Estimated by a model fitted to DFT

We ran ML-HSE06 hybrid DFT on a nearest-neighbor Y_Si–Sc_Si pair in alpha-quartz SiO2 in P3221 (remark: shallow levels aren't counted) and found that its transition level below conduction band (+2/+1) is 7.62 eV.